- ordered Mg3.75Cd1.25S4O [#145], V_O migration, ion charge: -2, path: the easiest: ML-r2SCAN on a learned potential's paths activation barrier for hopping 2.07 eV
- YLu6ScGe3O19 [#9], (010) face, from the bulk band edges: ML-r2SCAN ionization potential (IP) 5.79 eV